Machine-learning estimates, not calculations

surrogate hybrid DFT (HSE06) predicts that migration of the I interstitial in wurtzite GaN (+1 charge state) has a migration barrier of 1.29 eV.
ML-predicted hybrid DFT (HSE06) gives a defect pair of a K interstitial defect and a Ni interstitial defect (K(i)–Ni(i)) in α-Al2O3 (R-3c) (remark: shallow levels aren't counted) a (+3/+2) CTL above the VBM of 2.48 eV.
estimated hybrid DFT (HSE06) predicts that N on Te's site next to Ta on Zn's site in ZnTe (F-43m) has a binding energy (N(Te)′ + Ta(Zn)• ⇌ (N(Te)–Ta(Zn))×, positive if bound) of 0.8 eV.
ML-estimated hybrid DFT (HSE06) predicts that a defect pair of F on the O site and a vanadium interstitial defect in m-HfO2 (remark: shallow levels aren't counted) has a (+1/0) CTL above the VBM of 4.54 eV.
surrogate hybrid DFT (HSE06) predicts that a defect pair of O on the As site and a missing Al atom (OAs–VAl) in zinc-blende AlAs has a binding energy (O(As)• + v(Al)′′ ⇌ (O(As)–v(Al))′, positive if bound) of 2.07 eV.
ML-predicted hybrid DFT (HSE06) gives B on Ge's site next to interstitial C in diamond-cubic Ge (Fd-3m) a binding energy (B(Ge)′ + C(i)× ⇌ (B(Ge)–C(i))′, positive if bound) of 0.95 eV.
surrogate hybrid DFT (HSE06) gives a defect pair of C on the O site and a K interstitial defect (C(O)–K(i)) in bromellite (BeO) (remark: shallow levels aren't counted) a (+5/+4) CTL above the VBM of 0.26 eV.
ML-estimated DFT (r2SCAN) predicts that migration of the Br interstitial in zinc-blende ZnSe (+1 charge state) has a migration barrier of 0.68 eV.
ML-predicted DFT (r2SCAN) predicts that v(N)-mediated Si(N) diffusion in WC-type TaN has a migration barrier of 5.35 eV.
estimated hybrid DFT (HSE06) gives migration of the Ni interstitial in zinc-blende InP (neutral) a migration barrier of 0.73 eV.
surrogate hybrid DFT (HSE06) gives a defect pair of Al on the Zr site and In on the Zr site (AlZr–InZr) in monoclinic ZrO2 (P21/c) a binding energy (Al(Zr)• + In(Zr)× ⇌ (Al(Zr)–In(Zr))•, positive if bound) of 1.46 eV.
ML-hybrid DFT (HSE06) predicts that a defect pair of N on the O site and Si on the O site (NO–SiO) in wurtzite ZnO (P63mc) (remark: shallow levels aren't counted) has a (+4/+3) CTL above the VBM of 0.15 eV.
ML-estimated hybrid DFT (HSE06) gives a defect pair of Al on the Si site and a vanadium interstitial defect in 3C-SiC a binding energy (Al(Si)′ + vanadium(i)••• ⇌ (Al(Si)–vanadium(i))••, positive if bound) of 1.95 eV.
estimated hybrid DFT (HSE06) predicts that a defect pair of Al on the Mg site and a Cr interstitial defect (Al(Mg)–Cr(i)) in MgO (Fm-3m) has a binding energy (Al(Mg)• + Cr(i)× ⇌ (Al(Mg)–Cr(i))•, positive if bound) of 0.36 eV.
estimated DFT (r2SCAN) gives v(Rh)-mediated Nb(Rh) diffusion in fcc Rh a migration barrier of 1.79 eV.
surrogate hybrid DFT (HSE06) predicts that Nb on Si's site next to interstitial Fe in diamond cubic Si (Fd-3m) (remark: shallow levels aren't counted) has a (+1/0) CTL above the VBM of 0.89 eV.
ML-predicted hybrid DFT (HSE06) predicts that a defect pair of Ba on the Si site and P on the Si site (BaSi–PSi) in zinc-blende Si0.5Ge0.5 (F-43m) (ordered alloy phase) has a binding energy (Ba(Si)′ + P(Si)• ⇌ (Ba(Si)–P(Si))×, positive if bound) of 0.57 eV.
estimated hybrid DFT (HSE06) gives a defect pair of Lu on the Ge site and an O self-interstitial (Lu(Ge)–O(i)) in α-quartz GeO2 (P3121) (remark: shallow levels aren't counted) a (+2/+1) CTL above the VBM of 0.56 eV.
ML-predicted hybrid DFT (HSE06) gives Ni on Ti's site next to S on O's site in anatase TiO2 (I41/amd) a binding energy (Ni(Ti)× + S(O)•••••• ⇌ (Ni(Ti)–S(O))••••••, positive if bound) of 1.85 eV.
estimated DFT (r2SCAN) predicts that v(C)-mediated Nb(C) diffusion in rock-salt TaC has a migration barrier of 4.22 eV.
ML-hybrid DFT (HSE06) predicts that migration of the Sb interstitial in rutile SnO2 (+1 charge state) has a migration barrier of 0.79 eV.
ML-hybrid DFT (HSE06) gives Mn migration by the interstitial mechanism in CdTe (F-43m) (zinc-blende, charge +2) a migration barrier of 0.58 eV.
ML-estimated hybrid DFT (HSE06) gives migration of the Cr interstitial in fluorite-type CaF2 (+1 charge state) a migration barrier of 1.71 eV.
ML-predicted hybrid DFT (HSE06) gives Ge on La's site next to Mg on La's site in hexagonal La2O3 (P-3m1) a binding energy (neutral defects, positive if bound) of 3.65 eV.
ML-DFT (r2SCAN) gives migration of the Se interstitial in wurtzite AlN (+2 charge state) a migration barrier of 1.62 eV.
ML-estimated hybrid DFT (HSE06) gives a defect pair of C on the N site and F on the N site (CN–FN) in zinc-blende BN (remark: shallow levels aren't counted) a (+1/0) CTL above the VBM of 4.22 eV.
estimated DFT (r2SCAN) gives migration of the Ta interstitial in bixbyite Sc2O3 (+5 charge state) a migration barrier of 2.54 eV.
estimated hybrid DFT (HSE06) gives a defect pair of Sn on the Ga site and Ti on the Ga site (SnGa–TiGa) in cubic GaAs a binding energy (Sn(Ga)• + Ti(Ga)• ⇌ (Sn(Ga)–Ti(Ga))••, positive if bound) of -0.26 eV.
ML-estimated hybrid DFT (HSE06) gives v(O)-mediated Te(O) diffusion in tetragonal SrTiO3 (+2 charge state) a migration barrier of 2.22 eV.
surrogate hybrid DFT (HSE06) gives Ca on Si's site next to P on Si's site in alpha-quartz SiO2 (P3221) a binding energy (Ca(Si)• + P(Si)• ⇌ (Ca(Si)–P(Si))••, positive if bound) of 0.4 eV.
estimated hybrid DFT (HSE06) predicts that a defect pair of Ca on the Mo site and Ti on the Mo site (CaMo–TiMo) in molybdenite (MoS2) (P63/mmc) has a binding energy (neutral defects, positive if bound) of 0.86 eV.
ML-estimated hybrid DFT (HSE06) predicts that a defect pair of Al on the Y site and Cl on the O site (AlY–ClO) in bixbyite Y2O3 has a binding energy (Al(Y)•• + Cl(O)•• ⇌ (Al(Y)–Cl(O))••••, positive if bound) of 0.7 eV.